We used a machine-learned model to estimate what the named method would give for every value below; these are not calculations or measurements. Some random noise has been added.

When the YGe/Si(111) interface with interstitial Fe (remark: an idealized interface) is treated with ML-estimated r2SCAN, the interface segregation energy is about -1.19 eV.
What does ML-estimated r2SCAN+rVV10 give for the relaxed interfacial work of separation of the NiAl(110)/HfO2(111) (baddeleyite structure) junction incorporating 9.6 atoms of S per square nanometre (remark: this method failed a lab check: a work of adhesion's change between two substrates)? 0.4 J/m².
What does ML-estimated HSE06 give for the pairwise binding energy of a defect pair in zinc-blende GaSb with the Mn_i defect next to a single Al interstitial (remark: all defects neutral)? 2.0 eV.
ML-estimated r2SCAN predicts the segregation energy per atom (most stable interface position minus a position inside the semiconductor) for S at a site normally held by Si at the interface of Sc5Si3 on SiGe(001) (remark: an idealized interface) to be about -4.43 eV.
Evaluating the stepwise interstitial binding energy for the defect in germanium made by adding a single Ta interstitial to the vacancy-centred C3V cluster (remark: all defects neutral) with ML-estimated HSE06 gives about 6.10 eV.
Density functional theory with ML-estimated r2SCAN+rVV10 puts the work of separation (relaxed separated slabs minus the joined interface, per unit area, with the impurity on its preferred side) for the Cr(110)/MnP-type NiGe(210) interface with Si at 1/2 monolayer coverage (remark: this method has passed no lab check, and failed one on pairs that react) at 2.28 J/m².
ML-estimated r2SCAN | a substitutional P atom at the amorphous HfO2/Ge(001) interface (remark: an idealized interface; a learned potential made the glass) | interface segregation energy (referenced to the dopant inside the semiconductor, negative if the best interface site attracts it) | -1.4 eV
